* Pnma ScAlO3(100) on Fm-3m RbCl(100), fit 2: ML-r2SCAN+rVV10 with HSE06 band edges E_v(ScAlO3) - E_v(RbCl) 0.39 eV
* Fd-3m Ge (100) with an I4/mcm RbN3 (112) overlayer: ML-r2SCAN+rVV10 with HSE06 band edges E_v(RbN3) - E_v(Ge) -3.44 eV
* Fm-3m ZrO2(110) on R-3m NaLuS2(10-14): ML-r2SCAN+rVV10 with HSE06 band edges E_v(ZrO2) - E_v(NaLuS2) -1.98 eV
* Pnma SrV2O6 (101) with a Fm-3m RbBr (110) overlayer: ML-r2SCAN+rVV10 with HSE06 band edges E_v(RbBr) - E_v(SrV2O6) 0.99 eV
* F-43m GaP (110) with a Fm-3m K2Se (110) overlayer: ML-r2SCAN+rVV10 with HSE06 band edges E_v(K2Se) - E_v(GaP) -1.22 eV
* R-3 BaSnF6 (11-20) with a Fm-3m NaBr (100) overlayer: ML-r2SCAN+rVV10 with HSE06 band edges E_v(NaBr) - E_v(BaSnF6) 4.14 eV
* C2/m SrBi2O4 (100) with a P-3m1 CaO2H2 (0001) overlayer: ML-r2SCAN+rVV10 with HSE06 band edges E_v(CaO2H2) - E_v(SrBi2O4) -0.93 eV
* P21/c As2Se3(010) on R-3c Ga2O3(01-12): ML-r2SCAN+rVV10 with HSE06 band edges E_v(As2Se3) - E_v(Ga2O3) 2.05 eV
* P63/mmc BaAgP (0001) with a P21/m V2O5 (001) overlayer: ML-r2SCAN+rVV10 with HSE06 band edges E_v(V2O5) - E_v(BaAgP) -2.55 eV
* P21/c Pb2O3 (10-2) with an I4/mmm Sr4As2O (001) overlayer: ML-r2SCAN+rVV10 with HSE06 band edges E_v(Sr4As2O) - E_v(Pb2O3) 1.42 eV
* C2/c LaNbO4 (110) with a R3c LiNbO3 (11-20) overlayer, fit 2: ML-r2SCAN+rVV10 with HSE06 band edges E_v(LiNbO3) - E_v(LaNbO4) -0.84 eV
* R-3 MgPdF6 (01-12) with a P42/mnm GeO2 (101) overlayer: ML-r2SCAN+rVV10 with HSE06 band edges E_v(GeO2) - E_v(MgPdF6) 1.85 eV
* I4/mmm SnF4 (001) with a R-3m Ba3Nb2O8 (01-15) overlayer: ML-r2SCAN+rVV10 with HSE06 band edges E_v(Ba3Nb2O8) - E_v(SnF4) 4.11 eV
* Cm InGa3N4(010) [wurtzite (11-20)] on C2/m Y2Si2O7(010), fit 2: ML-r2SCAN+rVV10 with HSE06 band edges E_v(InGa3N4) - E_v(Y2Si2O7) 1.94 eV
* Fd-3m Ge (100) with an I4/mcm SrS2 (100) overlayer: ML-r2SCAN+rVV10 with HSE06 band edges E_v(SrS2) - E_v(Ge) -0.93 eV
* P4/nmm CaHI (001) with a R-3m LiCoO2 (10-14) overlayer: ML-r2SCAN+rVV10 with HSE06 band edges E_v(LiCoO2) - E_v(CaHI) 0.56 eV